ML estimates for real and hypothetical materials (not calculations)

ML-r2SCAN+rVV10 with HSE06 band edges predicts that Zr-terminated SrZrO$_{3}$(101) with a Nb(110) overlayer has a Schottky barrier height for electrons of 1.36 eV.
ML-r2SCAN+rVV10 with HSE06 band edges gives Y$_{2}$Si$_{2}$O$_{7}$(111) with an Ag(111) overlayer a Schottky barrier height for electrons of 2.66 eV.
ML-r2SCAN+rVV10 with HSE06 band edges gives LiF(110) with a Zn(0001) overlayer a Schottky barrier height for electrons of 5.71 eV.
ML-r2SCAN+rVV10 with HSE06 band edges predicts that YF$_{3}$(111) with an Y(0001) overlayer has a Schottky barrier height for electrons of 2.60 eV.
ML-r2SCAN+rVV10 with HSE06 band edges gives α-cristobalite-structured SiO$_{2}$(001) with a Cu(001) overlayer a Schottky barrier height for electrons of 3.37 eV.
ML-r2SCAN+rVV10 with HSE06 band edges gives BaO-terminated BaSnO$_{3}$(001) with a Tl(0001) overlayer a Schottky barrier height for electrons of -0.14 eV.
ML-r2SCAN+rVV10 with HSE06 band edges gives Ta$_{3}$N$_{5}$(110) with a Pd(001) overlayer a Schottky barrier height for electrons of 0.82 eV.
ML-r2SCAN+rVV10 with HSE06 band edges predicts that LiF(110) with an Au(001) overlayer has a Schottky barrier height for electrons of 6.49 eV.
ML-r2SCAN+rVV10 with HSE06 band edges predicts that corundum-structured Ga$_{2}$O$_{3}$(11$\bar{2}$0) with a Na(110) overlayer has a Schottky barrier height for electrons of 0.12 eV.
ML-r2SCAN+rVV10 with HSE06 band edges gives Sb(0001) on Zr-ended CaZrO3(010) (orthorhombic perovskite structure) a Schottky barrier height for electrons of 3.02 eV.
ML-r2SCAN+rVV10 with HSE06 band edges gives BaO(110) with a Nb(110) overlayer a Schottky barrier height for electrons of -0.13 eV.
ML-r2SCAN+rVV10 with HSE06 band edges gives Co(0001) on ThO2(110) (fluorite structure) a Schottky barrier height for electrons of 2.95 eV.
ML-r2SCAN+rVV10 with HSE06 band edges predicts that CeO$_{2}$(110) with a Ta(110) overlayer has a Schottky barrier height for electrons of 0.51 eV.
ML-r2SCAN+rVV10 with HSE06 band edges predicts that corundum-structured Ga$_{2}$O$_{3}$(0001) with a RuAl(110) overlayer has a Schottky barrier height for electrons of 1.34 eV.
ML-r2SCAN+rVV10 with HSE06 band edges predicts that TeO$_{2}$(100) with a Ni(111) overlayer has a Schottky barrier height for electrons of 1.95 eV.
ML-r2SCAN+rVV10 with HSE06 band edges predicts that LiYF$_{4}$(101) with an Ag(001) overlayer has a Schottky barrier height for electrons of 3.92 eV.
ML-r2SCAN+rVV10 with HSE06 band edges gives Li$_{2}$CO$_{3}$(001) with an Al(001) overlayer a Schottky barrier height for electrons of 3.29 eV.
ML-r2SCAN+rVV10 with HSE06 band edges gives ThO$_{2}$(110) with an Au(111) overlayer a Schottky barrier height for electrons of 4.31 eV.
ML-r2SCAN+rVV10 with HSE06 band edges predicts that K(110) on SiO2(111) (α-cristobalite structure) has a Schottky barrier height for electrons of 2.64 eV.
ML-r2SCAN+rVV10 with HSE06 band edges predicts that polar orthorhombic hafnia-structured ZrO$_{2}$(100) with a CuAu(101) overlayer has a Schottky barrier height for electrons of 1.53 eV.
ML-r2SCAN+rVV10 with HSE06 band edges gives Ti-terminated CaTiO$_{3}$(010) with a RuAl(110) overlayer a Schottky barrier height for electrons of 0.48 eV.
ML-r2SCAN+rVV10 with HSE06 band edges gives Y$_{2}$Si$_{2}$O$_{7}$(110) with a Co(0001) overlayer a Schottky barrier height for electrons of 2.48 eV.
ML-r2SCAN+rVV10 with HSE06 band edges gives LaAlO$_{3}$(10$\bar{1}$4) with a CuAu(101) overlayer a Schottky barrier height for electrons of 1.84 eV.
ML-r2SCAN+rVV10 with HSE06 band edges predicts that polar orthorhombic hafnia-structured ZrO$_{2}$(100) with an Al(111) overlayer has a Schottky barrier height for electrons of 1.12 eV.